film of Yb on β-Ga2O3(001)
functional: ML-r2SCAN with HSE06 band edges
remark: this method failed a lab check
EF − Ev at the interface: 4.34 eV

film of PdSn on GaN(0001)
functional: ML-r2SCAN with HSE06 band edges
remark: this method failed a lab check
EF − Ev at the interface: 2.12 eV

film of NbCrN on InP(100)
functional: ML-r2SCAN with HSE06 band edges
remark: this method failed a lab check
EF − Ev at the interface: 1.04 eV

film of PdSi on CdZnTe2(110)
functional: ML-r2SCAN with HSE06 band edges
remark: this method failed a lab check
EF − Ev at the interface: 0.78 eV

film of TiCu2Al on ZnSe(001)
functional: ML-r2SCAN with HSE06 band edges
remark: this method failed a lab check
EF − Ev at the interface: 1.31 eV

film of CoP on Si(100), with In segregated at the interface
functional: ML-r2SCAN with HSE06 band edges
remark: this method failed a lab check
EF − Ev at the interface: 0.55 eV

film of VNi2 on O-terminated diamond(110)
functional: ML-r2SCAN with HSE06 band edges
remark: this method failed a lab check
EF − Ev at the interface: 2.18 eV

film of NbPd3 on O-terminated diamond(100)
functional: ML-r2SCAN with HSE06 band edges
remark: this method failed a lab check
EF − Ev at the interface: 2.18 eV

film of ScPd on AlN(0001)
functional: ML-r2SCAN with HSE06 band edges
remark: this method failed a lab check
EF − Ev at the interface: 2.79 eV

film of HfMo2 on Si(111), with Ag segregated at the interface
functional: ML-r2SCAN with HSE06 band edges
remark: this method failed a lab check
EF − Ev at the interface: 0.72 eV

Y5Si3 on 4H-SiC(000-1)
functional: ML-r2SCAN with HSE06 band edges
remark: this method failed a lab check
EF − Ev at the interface: 1.32 eV

film of W2B on CdS(10-10)
functional: ML-r2SCAN with HSE06 band edges
remark: this method failed a lab check
EF − Ev at the interface: 2.03 eV